# Output of a DFT surrogate (not calculations)

When a film of Mo$_{2}$N on GaSb(110) is calculated with ML-r2SCAN with HSE06 band edges (remark: this method failed a lab check), the electron barrier is 0.32 eV.
We ran ML-r2SCAN with HSE06 band edges on ScRu on AlGaN2(000-1) (remark: this method failed a lab check) and found that its electron barrier is 1.61 eV.
When a film of CuTe on Si(110), with F segregated at the interface is calculated with ML-r2SCAN with HSE06 band edges (remark: this method failed a lab check), the electron barrier is 0.48 eV.
When a film of Hf$_{5}$Si$_{3}$ on Si(001), with C segregated at the interface is calculated with ML-r2SCAN with HSE06 band edges (remark: this method failed a lab check), the electron barrier is 0.31 eV.
We ran ML-r2SCAN with HSE06 band edges on PtSb on diamond(001) (remark: this method failed a lab check) and found that its electron barrier is 4.53 eV.
When a film of V$_{3}$B$_{2}$ on GaSb(001) is calculated with ML-r2SCAN with HSE06 band edges (remark: this method failed a lab check), the electron barrier is 0.44 eV.
We ran ML-r2SCAN with HSE06 band edges on a film of Zr$_{3}$Cu$_{4}$Si$_{2}$ on GaAs(001) (remark: this method failed a lab check) and found that its electron barrier is 0.53 eV.
We ran ML-r2SCAN with HSE06 band edges on a film of VAu$_{2}$ on GaN(0001) (remark: this method failed a lab check) and found that its electron barrier is 0.84 eV.
When InBi on 4H-SiC(000-1) is calculated with ML-r2SCAN with HSE06 band edges (remark: this method failed a lab check), the electron barrier is 2.56 eV.
When YAs on GaN(000-1) is calculated with ML-r2SCAN with HSE06 band edges (remark: this method failed a lab check), the electron barrier is 0.73 eV.
When TaCr2 on Si(001) is calculated with ML-r2SCAN with HSE06 band edges (remark: this method failed a lab check), the electron barrier is 0.48 eV.
When a film of MoSi$_{2}$ on O-terminated diamond(001) is calculated with ML-r2SCAN with HSE06 band edges (remark: this method failed a lab check), the electron barrier is 3.15 eV.
When RhO2 on 4H-SiC(000-1) is calculated with ML-r2SCAN with HSE06 band edges (remark: this method failed a lab check), the electron barrier is 2.15 eV.
We ran ML-r2SCAN with HSE06 band edges on TaB on SiGe(001) (remark: this method failed a lab check) and found that its electron barrier is 0.68 eV.
We ran ML-r2SCAN with HSE06 band edges on Sr on ZnO(0001) (remark: this method failed a lab check) and found that its electron barrier is -0.49 eV.
We ran ML-r2SCAN with HSE06 band edges on a film of TaB on GaSb(001) (remark: this method failed a lab check) and found that its electron barrier is 0.46 eV.
When a film of TaSi$_{2}$ on SiGe(001) is calculated with ML-r2SCAN with HSE06 band edges (remark: this method failed a lab check), the electron barrier is 0.70 eV.
When TiN on Ge(111) is calculated with ML-r2SCAN with HSE06 band edges (remark: this method failed a lab check), the electron barrier is 0.65 eV.
We ran ML-r2SCAN with HSE06 band edges on a film of Pt$_{3}$Pb on Si(001) (remark: this method failed a lab check) and found that its electron barrier is 0.64 eV.
When a film of ZrNi$_{2}$Ga on AlN(10$\bar{1}$0) is calculated with ML-r2SCAN with HSE06 band edges (remark: this method failed a lab check), the electron barrier is 2.62 eV.
When Pd on Ge(001) is calculated with ML-r2SCAN with HSE06 band edges (remark: this method failed a lab check), the electron barrier is 0.63 eV.
When a film of AuCu on Si(111), with Er segregated at the interface is calculated with ML-r2SCAN with HSE06 band edges (remark: this method failed a lab check; 4f levels left out), the electron barrier is 0.47 eV.
We ran ML-r2SCAN with HSE06 band edges on a film of ZrNi$_{2}$Ga on ZnO(10$\bar{1}$0) (remark: this method failed a lab check) and found that its electron barrier is -0.29 eV.
When a film of YCu$_{2}$ on InAlP$_{2}$(110) is calculated with ML-r2SCAN with HSE06 band edges (remark: this method failed a lab check), the electron barrier is 0.88 eV.